# Neural-network predictions for known or invented materials (not calculations)

We ran ML-r2SCAN+rVV10 with HSE06 band edges on pyrite-type CuS₂(110) on top of trigonal La₂O₃(0001) (remark: this method failed a lab check) and found that its ΦBn is 3.72 eV.
We ran ML-r2SCAN+rVV10 with HSE06 band edges on cubic ScPt₃(100) on top of cubic Ba₂MgWO₆(100) (remark: this method failed a lab check) and found that its ΦBn is 0.75 eV.
We ran ML-r2SCAN+rVV10 with HSE06 band edges on monoclinic Ni₃Sn₄(100) on top of orthorhombic Bi₂SiO₅(110) (remark: this method failed a lab check) and found that its ΦBn is 1.17 eV.
When Pnma SrNbO3(010) on Pa-3 RuS2(100) is calculated with ML-r2SCAN+rVV10 with HSE06 band edges (remark: this method failed a lab check), the ΦBn is 0.02 eV.
When bcc W(110) on top of tetragonal NbO₂(100) is calculated with ML-r2SCAN+rVV10 with HSE06 band edges (remark: this method failed a lab check), the ΦBn is 0.46 eV.
We ran ML-r2SCAN+rVV10 with HSE06 band edges on P63/mmc La(0001) on Fm-3m Rb2Se(111) (remark: this method failed a lab check) and found that its ΦBn is -0.03 eV.
When P63/mmc MnBi(10-10) on P63/mmc WS2(0001) is calculated with ML-r2SCAN+rVV10 with HSE06 band edges (remark: this method failed a lab check), the ΦBn is 0.60 eV.
We ran ML-r2SCAN+rVV10 with HSE06 band edges on hexagonal La(0001) on top of hexagonal AlN(11-20), lattice match 3 (remark: this method failed a lab check) and found that its ΦBn is 2.52 eV.
When hexagonal YB₂(11-20) on top of tetragonal HgI₂(001) is calculated with ML-r2SCAN+rVV10 with HSE06 band edges (remark: this method failed a lab check), the ΦBn is 0.10 eV.
When Fm-3m LaMg3(100) on Pbam Bi2Al4O9(001) is calculated with ML-r2SCAN+rVV10 with HSE06 band edges (remark: this method failed a lab check), the ΦBn is 0.65 eV.
When B2 TiRe(111) on top of tetragonal PtS(101) is calculated with ML-r2SCAN+rVV10 with HSE06 band edges (remark: this method failed a lab check), the ΦBn is 0.73 eV.
When orthorhombic Nb₂B₃(010) on top of rhombohedral MoS₂(0001) is calculated with ML-r2SCAN+rVV10 with HSE06 band edges (remark: this method failed a lab check), the ΦBn is 0.54 eV.
When monoclinic Pt₃Si(110) on top of monoclinic La₂Si₂O₇(001), lattice match 2 is calculated with ML-r2SCAN+rVV10 with HSE06 band edges (remark: this method failed a lab check), the ΦBn is 3.74 eV.
We ran ML-r2SCAN+rVV10 with HSE06 band edges on antiperovskite Ti₃AlN(110) on top of tetragonal Cu₂CdSnS₄(001) (remark: this method failed a lab check) and found that its ΦBn is 0.45 eV.
We ran ML-r2SCAN+rVV10 with HSE06 band edges on body-centered tetragonal In(101) on top of rhombohedral Al₂O₃(01-12), lattice match 2 (remark: this method failed a lab check) and found that its ΦBn is 3.59 eV.
We ran ML-r2SCAN+rVV10 with HSE06 band edges on bcc W(100) on top of perovskite YScO₃(110) (remark: this method failed a lab check) and found that its ΦBn is 2.19 eV.